Surrogate-model predictions

We ran surrogate r2SCAN+rVV10 on Al(001) on an Y2Si2O7(110) substrate (remark: this method failed a lab check: a work of adhesion's change between two substrates) and found that its W_sep is 0.92 J m⁻². When an AuCu3-type TmIn3(100)/orthorhombic CaBr2(010) stack is calculated with surrogate r2SCAN+rVV10 (remark: this method failed a lab check: work of separation), the W_sep is 0.46 J m⁻². When a cubic YZn(100)/body-centered tetragonal In(001) stack is calculated with surrogate r2SCAN+rVV10, the W_sep is 2.31 J m⁻². We ran surrogate r2SCAN+rVV10 on a trigonal Tm2O2S(0001)/cubic BaF2(111) stack and found that its W_sep is 0.72 J m⁻². When Fm-3m SnF3(110) on F-43m CdS(110) is calculated with surrogate r2SCAN+rVV10, the W_sep is 0.34 J m⁻². We ran surrogate r2SCAN+rVV10 on a hexagonal Ta3AlC2(0001)/cubic GaAs(111)B stack (remark: this method failed a lab check: work of separation) and found that its W_sep is 3.53 J m⁻². We ran surrogate r2SCAN+rVV10 on Fm-3m TiC(100) on Pm-3m TmAu(111) and found that its W_sep is 2.23 J m⁻². When an orthorhombic YSi(111)/monoclinic Nb2O5(001) stack is calculated with surrogate r2SCAN+rVV10 (remark: this method failed a lab check: work of separation), the W_sep is 1.47 J m⁻². When a hexagonal Hf3Al3C5(0001)/rhombohedral PtTe(0001) stack is calculated with surrogate r2SCAN+rVV10, the W_sep is 1.51 J m⁻². We ran surrogate r2SCAN+rVV10 on Ru(0001) on a Ni2Si(100) substrate (remark: this method has passed no lab check, and failed one on pairs that react) and found that its W_sep is 4.38 J m⁻². We ran surrogate r2SCAN+rVV10 on Cmcm BaPd(111) on P63/mmc Co(0001) and found that its W_sep is 2.06 J m⁻². When a L12 NbIr3(110)/orthorhombic InBr(010) stack is calculated with surrogate r2SCAN+rVV10 (remark: this method failed a lab check: work of separation), the W_sep is 1.84 J m⁻². We ran surrogate r2SCAN+rVV10 on a tetragonal HgCdTe2(100) [zincblende (110)]/orthorhombic AlTaO4(010) stack and found that its W_sep is 0.48 J m⁻². We ran surrogate r2SCAN+rVV10 on a L10 MnPt(110)/tetragonal W5Si3(100) stack and found that its W_sep is 3.02 J m⁻². When Sc(0001) on a LaPO4(001) substrate is calculated with surrogate r2SCAN+rVV10 (remark: this method failed a lab check: a work of adhesion's change between two substrates), the W_sep is 1.46 J m⁻². When a rhombohedral ZnSnF6(11-20)/foordite SnNb2O6(001) stack is calculated with surrogate r2SCAN+rVV10, the W_sep is 0.82 J m⁻². When an orthorhombic GeS(001)/orthorhombic SrH2(100) stack is calculated with surrogate r2SCAN+rVV10, the W_sep is 0.43 J m⁻². We ran surrogate r2SCAN+rVV10 on Ti(0001) on a La-terminated La2SiO5(010) substrate (remark: this method failed a lab check: a work of adhesion's change between two substrates) and found that its W_sep is 1.84 J m⁻². When Pb(001) on a Ni2Si(210) substrate is calculated with surrogate r2SCAN+rVV10 (remark: this method has passed no lab check, and failed one on pairs that react), the W_sep is 1.68 J m⁻². When a monoclinic Nb2Se(001)/rhombohedral Ni3C(10-14) stack is calculated with surrogate r2SCAN+rVV10, the W_sep is 2.5 J m⁻². We ran surrogate r2SCAN+rVV10 on a TaN(11-20) [P-6m2]/hexagonal ZnO(11-20) stack (remark: this method failed a lab check: work of separation) and found that its W_sep is 2.69 J m⁻². We ran surrogate r2SCAN+rVV10 on a hexagonal Mo2GaC(0001)/rhombohedral NaLuS2(0001) stack (remark: this method failed a lab check: work of separation) and found that its W_sep is 0.49 J m⁻². We ran surrogate r2SCAN+rVV10 on a pyrite-type CuS2(110)/cubic InP(100) stack (remark: this method failed a lab check: work of separation) and found that its W_sep is 1.25 J m⁻². When a cubic TiRu(100)/cubic CoAl(110) stack is calculated with surrogate r2SCAN+rVV10, the W_sep is 4.14 J m⁻².